Estimated by a model fitted to DFT

diamond cubic Si in Fd-3m, vacant Si site directly beside an interstitial C atom | ML-estimated HSE06 | binding energy of the complex formed via v_Si(0) + C_i(+1) → v_Si–C_i(+1): 3.17 eV
4H-SiC in P63mc, Pd substituting for C beside N replacing a C atom | estimated HSE06 | Fermi-level-dependent binding energy at mid-gap: 0.34 eV